## TaMo/Al₂O₃ interface
ML-r2SCAN results
remark: a learned potential made the glass
unrelaxed interfacial separation energy per unit area: 2.6 J/m²

## crystalline V₃In/HfO₂ interface
ML-r2SCAN results
remark: a learned potential made the glass
unrelaxed interfacial separation energy per unit area: 2.6 J/m²